Output of a DFT surrogate for materials that may not exist (not first-principles results):

ML-DFT-r2SCAN run on Nd4TaN5 (space group C2/m), (100) surface finished: γ_surf = 1.06 J m-2
ML-DFT-r2SCAN run on Zn4N2O7(O3) (space group Imm2, #44), (130) slab finished: γ_surf = 0.43 J m-2
ML-r2SCAN+rVV10 run on In4Cu8Te3S9 (space group Pc), (101) surface finished: γ_surf = 0.53 J m-2
ML-DFT-r2SCAN run on La3Pd2CuIn3 (space group P-62m), (11-21) surface finished: γ_surf = 0.99 J m-2
ML-r2SCAN+rVV10 run on KSe2 (space group P63/mmc), (0001) surface finished: γ_surf = 0.22 J m-2
ML-DFT-r2SCAN run on BaB13 (100) surface (space group Fm-3c, #226) finished: γ_surf = 2.31 J m-2
ML-DFT-r2SCAN run on Ba3Y4O9 (10-2) surface (space group Cc, #9) finished: γ_surf = 1.01 J m-2
ML-DFT-r2SCAN run on Cr2Se3 (10-11) surface (space group P-31c, #163) finished: γ_surf = 0.64 J m-2